# Neural-network predictions for known or invented materials (not simulated directly)

According to ML-DFT-HSE06, Mo25Re3 (space group Amm2) has a predicted band gap of 0.00 eV.